Estimated by a model fitted to DFT

Q: What does surrogate HSE06 give for a Cu_i interstitial paired with interstitial nitrogen in α-Al2O3?
A: The Fermi-level-dependent binding energy at mid-gap is 1.1 eV.

Task: estimate the ML-HSE06 result for the first-neighbour pair formed by the As_N substitutional defect and Be substituting for Si in beta-Si3N4 in P63/m.
Answer: complex binding energy for total charge -2 0.42 eV